Task: estimate the ML-HSE06+SOC result for Cd0.6875Mg0.3125S0.4375Se0.5625/InAs0.6875P0.3125 on Al0.75Ga0.25As(001) (remark: this method failed a lab check).
Answer: valence band offset (Cd0.6875Mg0.3125S0.4375Se0.5625 relative to InAs0.6875P0.3125) -1.30 eV

Task: estimate the ML-r²SCAN with hybrid band edges result for Ga2AsP with a Ti0.9La0.1O1.19N0.51 overlayer (remark: a learned potential made the glass; this method failed a lab check).
Answer: ΔEc (Ti0.9La0.1O1.19N0.51 relative to Ga2AsP) -0.04 eV

Task: estimate the ML-r²SCAN and r²SCAN+rVV10 result for Sr3LaYTe6 (Cm).
Answer: static dielectric constant 14.0

Q: What does ML-r²SCAN+rVV10 give for Mg23Sr17.9Si10.2O24.5N24.5 glass (remark: a learned potential made the glass)?
A: The volumetric mass density is 3.64 g/cm³.